{"compound": "AlGaN2 (0001) covered by Zr3Au", "method": "ML-DFT-r2SCAN", "interface energy [J/m²]": -0.39}
{"compound": "fcc Pt (100)/cubic Cu3NbS4 (100) Schottky contact", "method": "ML-r2SCAN+rVV10 with HSE06 band edges", "remark": "this method failed a lab check", "electron barrier [eV]": 1.08}
{"compound": "Sn2GeS4", "space_group": "No. 11", "system": "Ge_S center, in the growth that favours it most", "method": "ML-r2SCAN with HSE06 band edges", "remark": "further charges may be stable", "formation energy with Fermi level in mid gap [eV]": 1.58}
{"compound": "Pd (100)/single-layer α-In2Se3 (tetrahedral In down) junction", "method": "ML-r2SCAN+rVV10", "unrelaxed work of separation [J/m²]": 1.85}
{"compound": "Sc2Sn2O5", "space_group": "No. 7", "system": "at 300 K", "method": "ML-DFT-r2SCAN", "isotopically pure lattice thermal conductivity [W/(m K)]": 3.8}
{"compound": "Co", "space_group": "Fm-3m", "system": "dilute Ti solute", "method": "ML-DFT-r2SCAN", "heat of solution from its element [eV]": -0.80}
{"compound": "amorphous La71Ba17Ta12 oxide", "method": "ML-r2SCAN+rVV10", "remark": "a learned potential made the glass", "density [g/cm³]": 6.32}
{"compound": "InHfTi2N6", "space_group": "P-31m", "system": "(112) surface", "method": "ML-DFT-r2SCAN", "work function [eV]": 5.17}
{"compound": "MgPd2Ga(150) surface", "space_group": "No. 63", "method": "ML-DFT-r2SCAN", "surface energy [J/m2]": 1.20}
{"compound": "Ga2AsSb (110) covered by RhGa", "method": "ML-r2SCAN with HSE06 band edges", "remark": "this method failed a lab check", "electron barrier [eV]": 0.12}
{"compound": "cubic BaO (100)/hexagonal InGaO3 (0001) heterostructure", "method": "ML-r2SCAN+rVV10 with HSE06 band edges", "valence offset (film less substrate) [eV]": 3.16}
{"compound": "melt-quenched amorphous HfO2–GeO2–Ta2O5 (73.1 mol% HfO2, 25.4 mol% GeO2, 1.5 mol% Ta2O5)", "method": "ML-r2SCAN with HSE06's shift", "remark": "a learned potential made the glass; this method failed a lab check", "predicted Tauc gap [eV]": 5.24}